These calculated values have been blurred a little, so none is exact

SiC (F-43m), B on Si moving with a neighbouring V_Si carrying total charge 0, 3C, unpaired electrons: 1 / approximate r2SCAN / migration barrier (in all three dimensions) 6.8 eV
Cu (Fm-3m), Ge_Cu with a neighbouring V_Cu, fcc / approximate r2SCAN / kinetic barrier to long-range diffusion (in all three dimensions) 0.58 eV
zinc-blende ZnSe, Cr on interstitial sites with charge +2, unpaired electrons: 4 / approximate HSE06 / migration barrier (in all three dimensions) 0.34 eV
hafnon, HfSiO4, Ni_i with charge 0 / approximate HSE06 / kinetic barrier to long-range diffusion (along [0 0 1]) 0.07 eV
CdTe (F-43m), O on interstitial sites with charge 0, zinc-blende / approximate HSE06 / long-range migration barrier (in all three dimensions) 1.2 eV
ZrO2 (P42/nmc), interstitial fluorine diffusion, tetragonal, charge -1 / approximate HSE06 (remark: With this defect the whole of the smaller supercell can distort from the tetragonal structure, and fall in r2SCAN by 0.4 eV) / activation energy for migration (in all three dimensions) 0.97 eV
Ta (Im-3m), diffusing F interstitials, bcc / approximate r2SCAN / migration energy (in all three dimensions) 0.7 eV
Y2O3 (Ia-3), +3 state of Cl_O–V_O pair, bixbyite / approximate HSE06 / migration energy (in all three dimensions) 2.23 eV
NiSi2, B atom at an interstitial site, fluorite-type / approximate r2SCAN / migration barrier (at least along [1 0 0]) 0.06 eV
GeO2 (P42/mnm), interstitially diffusing Sb in the +5 charge state, rutile / approximate r2SCAN / migration barrier (along [0 1 0]) 2.17 eV
Sc2O3, diffusing C interstitials, q = -2, bixbyite / approximate r2SCAN / migration barrier (in all three dimensions) 2.27 eV
GaAs (F-43m), mobile interstitial Cl in the +1 charge state, zinc-blende / approximate r2SCAN / activation energy for migration (in all three dimensions) 0.75 eV
BN (P63/mmc), Sn(i)(+2), hexagonal / approximate r2SCAN / migration barrier (within the (0 0 1) plane) 0.39 eV
BAs (F-43m), Ta interstitial [0], zinc-blende, unpaired electrons: 1 / approximate r2SCAN / diffusion barrier (in all three dimensions) 3.39 eV
SiGe (F-43m), Zr migration by the interstitial mechanism, ordered zinc-blende, charge 0, unpaired electrons: 2 / approximate HSE06 / migration barrier (in all three dimensions) 2.54 eV
InP (F-43m), Mo in interstitial configuration in charge state +1, zinc-blende, unpaired electrons: 5 / approximate HSE06 (remark: The test that the top is a first-order saddle didn't settle) / activation energy for migration (in all three dimensions) 0.71 eV